Machine-learning estimates, not calculations

| Formula | Functional | Remark | Result |
|---|---|---|---|
| I-42d CuInSe2(110)/I4/mmm La2O2Te(101) junction | ML-estimated r2SCAN+rVV10 | - | interface separation energy 0.47 J/m² |
| Pnnm Pd2B(101)/F-43m ZnS(100) junction | ML-estimated r2SCAN+rVV10 | this method failed a lab check: work of separation | interface separation energy 1.46 J/m² |
| F-43m InP(110)/Pm-3m CsBr(110) junction | ML-estimated r2SCAN+rVV10 | - | interface separation energy 0.39 J/m² |
| R-3 La4Ti3O12(01-12)/Fm-3m Li2O(111) junction | ML-estimated r2SCAN+rVV10 | - | interface separation energy 1.24 J/m² |
| P-6m2 MoP(0001)/Fd-3m LaRh2(110) junction | ML-estimated r2SCAN+rVV10 | - | interface separation energy 4.02 J/m² |
| Pm-3m RbAu(110)/I-42d ZnCN2(110) junction | ML-estimated r2SCAN+rVV10 | - | interface separation energy 0.61 J/m² |
| Cmcm YGe3(010)/I-42d CuGaSe2(101) junction | ML-estimated r2SCAN+rVV10 | this method failed a lab check: work of separation | interface separation energy 1.69 J/m² |
| P63/mmc CuS(0001) on Fm-3m Rb2PbCl6(111) | ML-estimated r2SCAN+rVV10 | this method failed a lab check: work of separation | interface separation energy 0.86 J/m² |
| I-42m V3S(110)/Imma BaAg2(011) junction | ML-estimated r2SCAN+rVV10 | - | interface separation energy 1.36 J/m² |
| Pm-3m NiAl(110) on Fddd Ag2SeO4(001) | ML-estimated r2SCAN+rVV10 | this method failed a lab check: work of separation | interface separation energy 2.19 J/m² |
| Rh(001) on Ti-ended Ti3AlC2(0001) (312 MAX structure) | ML-estimated r2SCAN+rVV10 | this method has passed no lab check, and failed one on pairs that react | work of interfacial separation per unit area 6.29 J/m² |
| Pm-3m HoTl(100) on Pm-3m TiIr3(110) | ML-estimated r2SCAN+rVV10 | - | interface separation energy 4.78 J/m² |
| Pm-3m YbIn(110) on R-3m Bi4Se3(0001) | ML-estimated r2SCAN+rVV10 | - | interface separation energy 1.1 J/m² |
| Pm-3m TiRu(100)/I-4 BAsO4(100) junction | ML-estimated r2SCAN+rVV10 | this method failed a lab check: work of separation | interface separation energy 3.61 J/m² |
| P-3c1 Mg4Nb2O9(0001)/Fm-3m LiCl(100) junction | ML-estimated r2SCAN+rVV10 | - | interface separation energy 0.65 J/m² |
| P4/mmm CuAu(110)/Pm-3m Ti3InN(100) junction | ML-estimated r2SCAN+rVV10 | - | interface separation energy 2.98 J/m² |